Surrogate-model predictions

estimated r2SCAN+rVV10 gives YAg (110) grown on YF$_3$ (010) (remark: this method failed a lab check: work of separation) a W$_{sep}$ of 0.86 J m-2.
estimated r2SCAN+rVV10 gives HfIr$_3$ (110) grown on TiSb$_2$ (112) a W$_{sep}$ of 4.06 J m-2.
estimated r2SCAN+rVV10 predicts that TiRu (110) grown on RbH (100) (remark: this method failed a lab check: work of separation) has a W$_{sep}$ of 1.18 J m-2.
estimated r2SCAN+rVV10 predicts that LaTe (100) grown on FeNi$_3$ (100) has a W$_{sep}$ of 2.15 J m-2.
estimated r2SCAN+rVV10 predicts that P63/mmc Be(0001) on Fm-3m ScB12(111) has a W$_{sep}$ of 4.45 J m-2.
estimated r2SCAN+rVV10 predicts that SrPd$_5$ (10$\bar{1}$0) grown on NbP (001) has a W$_{sep}$ of 4.52 J m-2.
estimated r2SCAN+rVV10 gives P63/mmc Ti2AlN(0001) on I4/mmm RbAgO(101) (remark: this method failed a lab check: work of separation) a W$_{sep}$ of 2.9 J m-2.
estimated r2SCAN+rVV10 predicts that Cd (0001) grown on RbDyO$_2$ (10$\bar{1}$4) (remark: this method failed a lab check: work of separation) has a W$_{sep}$ of 0.59 J m-2.
estimated r2SCAN+rVV10 gives TiW (100) [bcc (100)] grown on InP (110) (remark: this method failed a lab check: work of separation) a W$_{sep}$ of 3.27 J m-2.
estimated r2SCAN+rVV10 predicts that tugarinovite-type WO$_2$ (100) covered by In (101) (remark: this method has passed no lab check, and failed one on pairs that react) has a W$_{sep}$ of 0.95 J m-2.
estimated r2SCAN+rVV10 gives F-43m NiMnSb(100) on R-3m PdCoO2(01-12) a W$_{sep}$ of 2.64 J m-2.
estimated r2SCAN+rVV10 gives Fm-3m Ir(100) on P63/mmc Na3Sb(10-10) (remark: this method failed a lab check: work of separation) a W$_{sep}$ of 1.83 J m-2.